# Values estimated by a neural network (not first-principles results)

[ML-HSE06+SOC] Cd0.125Mg0.875Se/In0.5Al0.5As0.75P0.25 heterojunction, pseudomorphic on InAs(110) (remark: this method failed a lab check): band offset CBM(In0.5Al0.5As0.75P0.25) − CBM(Cd0.125Mg0.875Se) = -0.47 eV
[ML-r2SCAN] Pt2ZrGa (No. 225): intrinsic resistivity at 300 K = 95 μΩ·cm
[ML-r2SCAN with HSE06 band edges] Cu2CdGeSe3S (No. 8), phosphorus atom occupying a sulfur lattice site (P_S), in the growth environment that most promotes this defect (remark: further charges may be stable): formation energy with the Fermi level at midgap = 1.06 eV
[ML-r2SCAN] Au3Ge2Ga2 (No. 12): predicted band-gap energy = 0.00 eV
[ML-r2SCAN+U] YbAsWO6 (P-1): effective mass of electrons = 39 m0
[ML-r2SCAN] Ti7Ge4 (No. 25): intraband plasma frequency = 2.10 eV
[ML-r2SCAN+rVV10] bilayer gallium (remark: this method failed a lab check): interfacial work of separation = 0.362 J m⁻²
[ML-r2SCAN with HSE06's shift] amorphous W14Se86 (remark: a learned potential made the glass; this method failed a lab check): predicted Tauc gap = 1.46 eV
[ML-r2SCAN] Al3C2 (C2/c), (100) surface: γ_surf = 1.33 J m⁻²
[ML-HSE06 with spin-orbit coupling] RbTl2NbS4 (No. 121): predicted band-gap energy = 2.77 eV
[ML-r2SCAN] amorphous SiO2/HfO2 with an oxide layer of 50% Ga and 50% Ba (remark: a learned potential made the glass; this method failed a lab check; the HfO2 is largely crystalline): change in threshold voltage = -0.750 V
[ML-r2SCAN] cubic antiperovskite Ca3PN, (110) slab: VBM depth below vacuum = 1.89 eV